Machine-learning estimates, not calculations

[surrogate r²SCAN+rVV10] P4/nmm CuMnAs(001) on P63/mmc Ru(0001): work of separation = 4.13 J/m²
[surrogate r²SCAN+rVV10] RuO2 (101) (P42/mnm)/LiGa (111) (Fd-3m) interface: work of separation = 2.04 J/m²